formula & space group & functional & remark & result \\
\hline
Li14Ca6MnP3N16 & P-1 & ML-r2SCAN & - & mean electron effective mass 5 m_e \\
KYZnTe3 & Cmcm & ML-r2SCAN+rVV10 & - & mean lattice thermal conductivity with one isotope of each element at 300 K by the Boltzmann equation in r2SCAN 1.2 W/(m K) \\
MnRhGa & Pnma & ML-r2SCAN & - & bulk modulus 144 GPa \\
CsRb2BO3 & Pmmn & ML-r2SCAN & without LO-TO splitting & highest zone-center phonon frequency 1250 cm-1 \\